Throughout this document, values are a machine-learned model's estimates of what the named functional would produce, not calculations or measurements. Some random noise has been added.

We consider the Au interstitial at the plane of contact between Sn (white tin) and Si(111) (remark: an idealized interface), for which the estimated r²SCAN minimum segregation energy (interface minus semiconductor interior, at the most favourable site) is -2.77 eV.
In the case of Te on N's site next to interstitial H in wurtzite AlN (P63mc), the binding energy Eb for neutral defects (energy cost of separating the pair) from estimated HSE is about 0.25 eV.
The dopant segregation energy (positive if the dopant prefers the semiconductor interior to every interface site) obtained with estimated r²SCAN for an interstitial Mo atom at the junction of a-Ca₀.₈Ge₀.₂O₁.₂ and SiGe(100) (remark: an idealized interface; a learned potential made the glass) is -0.79 eV.
With estimated r2SCAN+rVV10, the relaxed work of adhesion for Ga(010) on rock salt-structured NaF(001) with 7.7e14 S atoms per square centimetre trapped beneath the film (remark: this method failed a lab check: a work of adhesion's change between two substrates) is 0.2 J/m².
Entry for the vacancy-dopant cluster BBi2V in elemental silicon-I (remark: all defects neutral): estimated HSE total vacancy-dopant binding energy = 4.8 eV.
Q: What is the estimated HSE binding energy (positive if they attract) (between neutral defects) for a Cu_i-Mn_i pair in zinc-blende Si0.5Ge0.5 (ordered alloy phase)? A: about 0.8 eV.
We report the estimated HSE binding energy (cost of moving the two defects far apart, all species neutral) for an extra Al atom on the monolayer in the first coordination shell of the Ru_W substitutional defect in 1L WSe₂ as 2.1 eV.
Here the work of separation (relaxed, with the impurity staying on whichever surface gives the lower energy) for Pd(001) on TaN-terminated TaN(101̄1) (tungsten carbide type) with B at an areal density of 11.1 nm^-2 between them (remark: not checked against measurements) is given by estimated r²SCAN as about 2.6 J/m².
Estimated r²SCAN puts the bulk-to-interface segregation energy for the Mg/Si(111) heterointerface hosting one S atom in place of a host Si atom (remark: an idealized interface) at -1.35 eV.
The short answer is that the estimated r²SCAN segregation energy for the S-on-Si substitution sitting between the PdGa₅ film and the Si(110) surface (remark: an idealized interface) is -2.4 eV.
Using estimated HSE, we find that the association energy for neutral defects (isolated defects minus complex) for a Cr-on-Sc substitution next to Ti in an interstitial position in cubic scandium oxide (Ia-3, #206) is 2.0 eV.
The estimated r²SCAN prediction for the dopant segregation energy (best interface site relative to the semiconductor interior, negative if the interface is preferred) of substitutional Zn located at the Si(110)/Al boundary (remark: an idealized interface) is about -1.7 eV.
